These calculated values have been blurred a little, so none is exact

When a S atom occupying a N site beside a S_N substitution in wurtzite AlN (P63mc) is calculated with approximate HSE06, the binding energy of the 0 complex is 0.05 eV.

We ran approximate HSE06 on a vacancy of O next to a vacancy of O in cubic Sc2O3 and found that its binding energy of the complex formed via v_O(0) + v_O(+1) → v_O–v_O(+1) is 0.13 eV.

When N in place of one Si atom beside B on the Si site in diamond cubic Si (Fd-3m) is calculated with approximate HSE06, the binding energy for all-neutral constituents is 0.74 eV.

We ran approximate HSE06 on the In_Sn-Na_Sn complex in α-SnO (P4/nmm) and found that its pair binding energy for a Fermi level at the conduction band's bottom is 0.12 eV.

When the W-on-In substitution in the first coordination shell of an extra H atom between lattice sites in InGaZnO4 (P2/m) (an ordered alloy) is calculated with approximate HSE06, the reaction energy gain for W_In(+1) + H_i(+1) → W_In–H_i(+2) is -0.34 eV.

When Lu on Hf's site next to Si on Hf's site in m-HfO2 is calculated with approximate HSE06 (remark: the host may rearrange around Lu_Hf–Si_Hf(+1)), the binding energy with the Fermi level at the host's own trapped hole's level is 0.3 eV.

When the B_C-S_C pair in diamond is calculated with approximate HSE06, the charge-neutral pair binding energy is 5.63 eV.

We ran approximate HSE06 on substitutional N on the O sublattice next to a vacancy on the O site in monoclinic ZrO2 (remark: N_O–v_O(+6) may not be converged) and found that its binding energy of the complex formed via N_O(+4) + v_O(+2) → N_O–v_O(+6) is -0.67 eV.

When a single As atom replacing Ga next to In at a site normally held by Ga in zinc-blende GaAs is calculated with approximate HSE06, the fixed-charge binding energy for As_Ga(0) + In_Ga(0) → As_Ga–In_Ga(0) is -0.29 eV.

We ran approximate HSE06 on H at an interstitial site and the V_Ga defect side by side in β-Ga2O3 (remark: v_Ga–H_i can rearrange into a lower defect; v_Ga can rearrange into a lower defect) and found that its energy gain upon v_Ga(-3) + H_i(+1) → v_Ga–H_i(-2) is 2.32 eV.

When Te on the As site next to the Al vacancy in zinc-blende AlAs (F-43m) is calculated with approximate HSE06 (remark: v_Al can rearrange into a lower defect), the binding energy for Te_As(+1) + v_Al(-2) → Te_As–v_Al(-1) is 0.87 eV.

We ran approximate HSE06 on a nearest-neighbor pair of P replacing a C atom and an O atom occupying a C site in 4H-SiC and found that its complex binding energy with E_F at the conduction band's bottom is 1.22 eV.

When a vacancy on the La sublattice immediately neighbouring the Zr_La substitutional defect in hexagonal La2O3 is calculated with approximate HSE06 (remark: the host may rearrange around Zr_La–v_La(-4); Zr_La–v_La(-4) may not be converged), the energy lowering upon pairing, Zr_La(-1) + v_La(-3) → Zr_La–v_La(-4) is -0.02 eV.

When the F_O-Si_Y pair in bixbyite Y2O3 is calculated with approximate HSE06, the neutral complex dissociation energy is 1.55 eV.

When B on Si's site next to a vacancy of O in Si2N2O (Cmc21) is calculated with approximate HSE06, the fixed-charge binding energy for B_Si(-1) + v_O(+2) → B_Si–v_O(+1) is 4.39 eV.

When the S_O substitutional defect next to an extra Cu atom between lattice sites in α-quartz SiO2 is calculated with approximate HSE06 (remark: S_O–Cu_i(+2) is lower with its parts further apart), the binding energy (positive if they attract) (S_O(+1) + Cu_i(+1) → S_O–Cu_i(+2)) is 0.73 eV.